ML-DFT-r2SCAN gives Mg14RhO15 [No. 87] a shear modulus of elasticity of 124 GPa. ML-r2SCAN and r2SCAN+rVV10 predicts that KAgZnTe2 [No. 62] has a static relative permittivity of 12.4. ML-r2SCAN+rVV10 with HSE06 band edges gives Fd-3m Si(100) on Pm-3m CsPbF3(100) a valence-band edge of Si above that of CsPbF3 of 0.67 eV. ML-r2SCAN+rVV10 with HSE06 band edges predicts that the Ba2ZrS4(001)/Pr2O2Se(01-11) heterojunction (remark: 4f levels left out) has a valence-band edge of Ba2ZrS4 above that of Pr2O2Se of -0.23 eV. ML-DFT-r2SCAN predicts that the Ge–Zr exchange defect in Zr3GeC2 [No. 194] (charge: 0) has a site-exchange energy for two neighboring atoms of 5.55 eV. ML-r2SCAN+rVV10 with HSE06 band edges gives Fm-3m CaO(100) on I41/a BaWO4(112) a valence-band edge of CaO above that of BaWO4 of 2.10 eV. ML-r2SCAN+rVV10 predicts that P4/nmm HfSiS(001) on P4/nmm LaOF(100), fit 2 (remark: this method failed a lab check) has a separation work of 0.40 J m⁻². ML-DFT-r2SCAN predicts that amorphous Si41Mg34Ta25 oxide (remark: a learned potential made the glass) has an estimated energy gap including band tails of 4.00 eV. ML-r2SCAN+rVV10 predicts that non-crystalline Co0.21As0.45Te0.34 (remark: a learned potential made the glass) has a mass density of 5.63 g cm⁻³. ML-DFT-r2SCAN predicts that Mg2Zr8CrCo2Ni [Imma] has a ħω_p of 2.08 eV. ML-r2SCAN+rVV10 gives ScSbSe3 [R-3m] an estimated bandgap of 0.88 eV. ML-DFT-r2SCAN gives CaYIr4Ge4 [No. 123] a ħω_p of 3.99 eV. ML-r2SCAN with HSE06's shift gives amorphous Si71Ti18Bi11 oxide (remark: a learned potential made the glass; this method failed a lab check) an estimated Eg (Tauc) of 4.64 eV. ML-DFT-r2SCAN predicts that Ti10Ga7Mo7PC9 [Pbcm] has a bulk modulus B0 of 197 GPa. ML-DFT-r2SCAN predicts that Sc4GaCu4Sn [No. 8] has a bulk modulus B0 of 98 GPa. ML-DFT-r2SCAN predicts that Fe3B2 [P4/mbm] has a bulk modulus B0 of 240 GPa.